* TaS2 on AlGaN2(000-1): ML-r²SCAN with HSE06 band edges (remark: this method failed a lab check) n-SBH 2.21 eV
* MgPd₅In₄ (P4/mmm): ML-PBEsol + SOC intrinsic resistivity at 300 K 10.2 μΩ-cm
* amorphous SiO₂/HfO₂ interface modified by an oxide layer of 75 at.% Eu and 25 at.% Ce on a cation basis: ML-r2SCAN (remark: a learned potential made the glass; this method failed a lab check; the HfO2 is largely crystalline) threshold voltage shift ΔV_th -0.434 V
* baddeleyite-structured zirconia (001) covered by zirconium (0001): ML-r²SCAN+rVV10 with HSE06 band edges n-SBH 0.85 eV
* Sc₇Ge₂Se₄S₂ (P4mm): ML-r2SCAN formation enthalpy -1.75 eV/atom
* interface between ditantalum boride and gallium nitride (0001̄): ML-r²SCAN with HSE06 band edges (remark: this method failed a lab check) n-SBH 0.46 eV
* Li₅AuF₄ (Cm): ML-r2SCAN hole effective mass 0.73 m0
* amorphous aluminum hafnium bismuth oxide (Hf/(Al+Hf+Bi) = 0.33, Bi/(Al+Hf+Bi) = 0.15): ML-r²SCAN+rVV10 (remark: a learned potential made the glass) mass density ρ_m 6.64 g/cm³
* CaAuTl (Pnma): ML-r2SCAN shear modulus 16.8 GPa
* Zr₁₃V₆C₁₈O₂ (R3̄m): ML-r2SCAN formation enthalpy -1.01 eV/atom
* amorphous ZrLaON (31.5 at.% Zr, 4.7 at.% La, 51 at.% O and 12.8 at.% N): ML-r2SCAN (remark: a learned potential made the glass) total dielectric constant (electronic + ionic) 26.6
* interface between LaPb₃ and AlGaSb₂ (001): ML-r2SCAN interfacial energy per unit area (γ_int) -0.01 J/m2
* Mg solute in Ag at 600 K: ML-r2SCAN GB segregation free energy -0.14 eV
* Tc₄Sn₂TaSbO₁₃ (P6₃), temperature: 300: ML-r2SCAN isotopically pure average lattice thermal conductivity at room temperature (r2SCAN, BTE) 3.6 W/(m K)
* Li solute in Pt at 800 K: ML-r2SCAN GB segregation free energy 0.03 eV
* Pmn21 Cu2HgSiSe4(010) on Pnma MoO3(100): ML-r²SCAN+rVV10 with HSE06 band edges barrier height for holes going from Cu₂HgSiSe₄ to MoO₃ 2.59 eV